Rough figures, taken from calculations and perturbed at random.

Density functional theory with approximate DFT (r2SCAN) puts the segregation energy E$_{seg}$ from the InP interior for Mg substituting for Ga or In at the In$_{0.5}$Ga$_{0.5}$As/InP(001) interface (0.72×10¹⁴ per cm²) at about -0.1 eV.
Using approximate hybrid DFT (HSE06), we find that the segregation energy E$_{seg}$ from the Al$_{0.25}$Ga$_{0.75}$N interior for Ge substituting for Al or Ga at the Al$_{0.25}$Ga$_{0.75}$N/GaN(0001) interface (2.85×10¹⁴ per cm²) is about 0.00 eV.
We report the approximate hybrid DFT (HSE06) E$_{c}$ − ε(+1/0) for La on Zr's site next to La on Zr's site in HfZrO4 (Pc, an ordered alloy) (remark: La_Zr–La_Zr(+1) has rearranged away from the named sites; the host may rearrange around La_Zr–La_Zr(+1); a lower state of La_Zr–La_Zr(+1) may be missing; La_Zr–La_Zr(0) has rearranged away from the named sites; the host may rearrange around La_Zr–La_Zr(0)) as about 5.5 eV.
The E$_{c}$ − ε(+1/0) for As$_{\mathrm{Si}}$-C$_{\mathrm{O}}$ in alpha-quartz SiO$_{2}$ (remark: As_Si–C_O(+1) can rearrange into a lower defect; As_Si–C_O can rearrange into a lower defect), according to approximate hybrid DFT (HSE06), is 4.62 eV.
For the interface of InSb$_{0.9375}$As$_{0.0625}$ with Ga$_{0.1875}$In$_{0.8125}$Sb (substrate: InAs$_{0.0625}$Sb$_{0.9375}$(001)) (remark: a layer has next to no gap), we find the approximate HSE06+SOC VBO (InAs$_{0.0625}$Sb$_{0.9375}$ − In$_{0.8125}$Ga$_{0.1875}$Sb) to be about -0.06 eV.
Approximate hybrid DFT (HSE06) puts the metastable ε(+2/+1) − E$_{v}$ for Cl on O's site next to Ge on Al's site in α-Al2O3 (R-3c) at about 5.0 eV.
Next is tetragonal MnPd(110)/orthorhombic CuSbS$_{2}$(001) (remark: this method failed a lab check: a barrier's change between two metals on one substrate), where approximate r²SCAN+rVV10 with HSE06 band edges puts the Φ$_{Bp}$ at 1.8 eV.
Within approximate HSE06+SOC, the VBO (In$_{0.25}$Ga$_{0.75}$As$_{0.8125}$Sb$_{0.1875}$ − GaAs$_{0.4375}$Sb$_{0.5625}$) for the interface of In$_{0.25}$Ga$_{0.75}$As$_{0.8125}$Sb$_{0.1875}$ with GaSb$_{0.5625}$As$_{0.4375}$ (substrate: InP(001)) comes to about 0.04 eV.
Approximate hybrid DFT (HSE06) | the fluorine interstitial at the interface between Al$_{0.5}$Ga$_{0.5}$As and the GaAs(001) substrate (1.56×10¹⁴ per cm²) | segregation energy E$_{seg}$ from the GaAs interior | -0.83 eV
For boron occupying Ge or Si lattice sites at the interface of Si$_{0.5}$Ge$_{0.5}$ on (110)-oriented silicon (1.19×10¹⁴ per cm²) (remark: the alloy is an ordered stand-in), the E(impurity in Si$_{0.5}$Ge$_{0.5}$) − E(impurity in Si) at the approximate hybrid DFT (HSE06) level of theory is about -0.21 eV.
Our approximate HSE06+SOC estimate of the CBO (InP − In$_{0.3125}$Al$_{0.6875}$As$_{0.9375}$P$_{0.0625}$) for In0.3125Al0.6875As0.9375P0.0625/InP on InP(001) is about -0.63 eV.
In approximate hybrid DFT (HSE06), the barrier to migration in the [0 1 0] direction associated with interstitial tungsten (W$_{\mathrm{i}}$) diffusion in β-Ga$_{2}$O$_{3}$ (C2/m, net charge +6) (remark: r2SCAN's barrier changed by +0.30 eV from the smaller supercell to the larger, so it may not be converged in the cell's size; The r2SCAN search in 90 sites also met a path whose top is at only about 1.7 eV) is about 2.1 eV.
The short answer is that the approximate r²SCAN+rVV10 with HSE06 band edges CBO (Y$_{2}$O$_{3}$ − Si$_{3}$Ge) for Ia-3 Y2O3(110) on P-4m2 Si3Ge(112) [diamond structure (110)] is 0.07 eV.
What does approximate DFT (r2SCAN) give for the W$_{sep}$ (unrelaxed) of largely disordered Mg$_{3}$Nb on top of amorphous HfO$_{2}$, with 4.5 interfacial O atoms per nm² (remark: a learned potential made the glass)? about 3.20 J/m2.
What does approximate HSE06+SOC give for the VBO (InAs − AlAs$_{0.25}$Sb$_{0.75}$) of the interface of InAs with AlSb$_{0.75}$As$_{0.25}$ (substrate: GaSb(001))? -0.15 eV.
In the case of the lithium cobalt oxide (10-14)/CdZnTe₂ (001) [zincblende (100)] interface, the CBO (LiCoO$_{2}$ − CdZnTe$_{2}$) from approximate r²SCAN+rVV10 with HSE06 band edges is about 0.56 eV.
